Learned estimates of DFT results for possibly hypothetical materials (not simulated directly).

Ta3Ti4Tc4CN2 (I-42m, tetragonal), neutral missing N atom, N-rich conditions
functional: ML-r2SCAN
ΔEf: 3.83 eV